These calculated values have been blurred a little, so none is exact.

The table lists the approximate r2SCAN (2−/4−) CTL above the VBM for a complex of a vacant La site and Si at the Al position in rhombohedral lanthanum aluminum oxide (remark: at or just beyond a band edge in HSE06) as 4.78 eV.
This section concerns a complex of W at the Mo position and P at the S position in 2H-molybdenum(IV) sulfide (No. 194), whose lowest obtained energy ΔE_min at 5.08 Å defect spacing and charge -1, measured from the closest-pair configuration in approximate r2SCAN is about -0.04 eV.
The approximate r2SCAN functional places the pairing energy (isolated defects minus complex) for (Al_Zn-H_i)²⁺ formed from Al_Zn⁺ + H_i⁺ for a complex of the H interstitial and Al at the Zn position in zinc monoselenide (ZnSe) at -0.7 eV.
We consider the Bi-on-N substitutional defect at the interface of Al0.25Ga0.75N on (0001)-oriented GaN (2.85×10¹⁴ per cm²), for which the approximate r2SCAN relative energy E_rel at the nitrogen site in the 1st atomic plane of Al0.25Ga0.75N (main interface site taken as zero) is 0.2 eV.
The lowest obtained energy ΔE_min at 3.61 Å defect spacing and charge +1, measured from the closest-pair configuration for a complex of S at the C position and Ga at the Si position in 4H-carborundum, according to approximate r2SCAN, is about 0.2 eV.
The value we adopt for the approximate r2SCAN+rVV10 with HSE06 band edges valence band offset (ZrO2 relative to Lu2Ti2O7) of cubic ZrO2(110)/Lu2Ti2O7(110) is about -0.17 eV.
For GaS on ZrSe2, the approximate r2SCAN+rVV10 with HSE06 band edges conduction band offset (GaS relative to ZrSe2) is about 1.38 eV.
As for a complex of Ti at the Hf position and Sr at the Hf position in hafnium dioxide (HfO2) (No. 29) (remark: the host may rearrange around Sr_Hf–Ti_Hf(0)), the (0/2−) CTL above the VBM with approximate r2SCAN comes out at 0.74 eV.
In this work, the valence band offset (Si0.5Ge0.5 relative to Si) for the interface between the Si0.5Ge0.5 film and the Si(001) substrate (remark: the alloy is an ordered stand-in) at the approximate r2SCAN level is 0.48 eV.
The entry for the β-Al1.5In0.25Ga0.25O3/β-AlIn0.25Ga0.75O3 heterojunction, coherently strained to (001)-oriented β-Al1.5In0.25Ga0.25O3 (remark: this method failed a lab check: barrier for holes) records the approximate dielectric-dependent hybrid + spin-orbit coupling valence band offset (β-Al1.5In0.25Ga0.25O3 relative to β-AlIn0.25Ga0.75O3) as -0.04 eV.
Using approximate HSE06 + spin-orbit coupling, we find that the valence band offset (AlAs0.75P0.25 relative to Al0.0625Ga0.9375As) for the AlAs0.75P0.25/Al0.0625Ga0.9375As heterojunction, coherently strained to (001)-oriented GaAs is -0.66 eV.
We consider Si at the Hf position in o-hafnium dioxide (No. 29), for which the approximate HSE06 (0/−) CTL above the VBM is 5.3 eV.
In this work, the pairing energy (isolated defects minus complex) for neutral pair from neutral constituents for a complex of Be at the Ga position and B at the Ga position in gallium mononitride (GaN) at the approximate HSE06 level is about 0.9 eV.
The table lists the approximate r2SCAN+rVV10 with HSE06 band edges valence band offset (ZrNCl relative to SnSe2) for a vertical SnSe2/ZrNCl heterostructure of monolayers (remark: this method failed a lab check: barrier for holes) as -1.14 eV.
With approximate r2SCAN (Ansatz, on a learned potential's structure, mesh ang: 32), the mean segregation energy ΔE_seg per point defect for a Σ3(111) grain boundary in Cu with O in hole 1 and its roomy atom taken out and S for its tight atom, in a 4-fold cell is -0.5 eV.
If you need the valence band offset (MoTeSe relative to PtS2) for a vertical PtS2/MoTeSe heterostructure of monolayers (remark: this method failed a lab check: barrier for holes), approximate r2SCAN+rVV10 with HSE06 band edges gives 0.84 eV.
Our approximate r2SCAN+rVV10 with HSE06 band edges estimate of the valence band offset (BiITe relative to Mo0.75W0.25Se2) for Mo0.75W0.25Se2 on BiITe (remark: this method failed a lab check: barrier for holes) is -0.46 eV.
